These calculated values have been blurred a little, so none is exact.

Approximate DFT-HSE06 | the C-S pair (C(i)–S(C)) in 4H-carborundum (remark: S_C–C_i(-1) has rearranged away from the named sites) | association energy (energy cost of separating the pair) for S(C)^{0} + C(i)^{-} → (S(C)–C(i))^{-} | 2.39 eV
What does approximate DFT-r2SCAN give for the association energy (energy cost of separating the pair) for V(W)^{-} + V(W)^{-} → (V(W)–V(W))^{2-} of a vacancy of W next to a vacancy of W in 2H-WS2 (P63/mmc) (remark: v_W–v_W(-2) may not be converged)? 1.94 eV.
As for the vacancy-S pair (V(Ge)–S(Ge)) in diamond-cubic germanium (Fd-3m, No. 227), the association energy (energy cost of separating the pair) for p-type limit, E_F = E_v with approximate DFT-HSE06 comes out at about 2.1 eV.
Question: For F on O's site next to N on O's site in HfZrO4 (Pc, an ordered alloy) (remark: the host may rearrange around F_O–N_O(+6); F_O–N_O(+6) may not be converged; the host may rearrange around N_O(+5); N_O(+5) may not be converged), what is the association energy (energy cost of separating the pair) for F(O)^{+} + N(O)^{5+} → (F(O)–N(O))^{6+} in approximate DFT-r2SCAN? Answer: about -0.6 eV.
As for the Hf-Ge pair (Hf(Si)–Ge(Si)) in β-trisilicon tetranitride, the association energy (energy cost of separating the pair) for Ge(Si)^{2-} + Hf(Si)^{0} → (Ge(Si)–Hf(Si))^{2-} with approximate DFT-r2SCAN comes out at about 0.37 eV.
For the Nb-C pair (Nb(Zr)–C(O)) in monoclinic zirconium(IV) oxide (P21/c, No. 14) (remark: C_O–Nb_Zr(+7) may not be converged; C_O(+6) may not be converged), the association energy (energy cost of separating the pair) for C(O)^{6+} + Nb(Zr)^{+} → (C(O)–Nb(Zr))^{7+} expected from approximate DFT-HSE06 is about -0.91 eV.
Density functional theory with approximate DFT-HSE06 puts the association energy (energy cost of separating the pair) for E_F = E_v + E_g/2 for the Cl-C pair (Cl(S)–C(S)) in 2H-moly disulfide (P63/mmc, No. 194) at about 0.8 eV.
